{"formula": "monolayer palladium disulfide contacted by bismuth(011̄2)", "xc": "ML-r2SCAN+rVV10", "unrelaxed work of separation [J/m²]": 0.4}
{"formula": "amorphous La65Hf27Zr8 oxynitride with 84% N", "xc": "ML-r2SCAN+rVV10", "remark": "a learned potential made the glass", "formation energy [eV/atom]": -2.0}
{"formula": "amorphous Ge25Si7As68", "xc": "ML-DFT-HSE06", "remark": "a learned potential made the glass", "estimated gap without tail states [eV]": 1.7}
{"formula": "Sr₂Ce₂S₅", "sg": "P1̄", "xc": "ML-r2SCAN+rVV10", "formation energy [eV/atom]": -2.4}